Machine-learning estimates, not calculations

Pmmn Cu3Sn(001) on P4/nmm TaMoN(001) by ML-predicted r²SCAN+rVV10 → interface separation energy 1.28 J m-2
film of PdTe (10-10) on Nb5Ge3 (110) by ML-predicted r²SCAN+rVV10 → interface separation energy 2.78 J m-2
film of TiH2 (101) on NbP (101) by ML-predicted r²SCAN+rVV10 → interface separation energy 2.54 J m-2
P21/m Pt6Si5(001) on C2/c Pd5B2(100) by ML-predicted r²SCAN+rVV10 → interface separation energy 3.41 J m-2
P63/m Ti3Se4(10-10) on Pmmn Cu3Al(100) by ML-predicted r²SCAN+rVV10 → interface separation energy 1.41 J m-2
film of ThNi2 (10-11) on NaCl (110) by ML-predicted r²SCAN+rVV10 (remark: this method failed a lab check: work of separation) → interface separation energy 0.66 J m-2
film of AgInSe2 (110) on LaLuO3 (100) by ML-predicted r²SCAN+rVV10 → interface separation energy 1.07 J m-2
film of ZrW2 (100) on VTc (110) by ML-predicted r²SCAN+rVV10 → interface separation energy 4.94 J m-2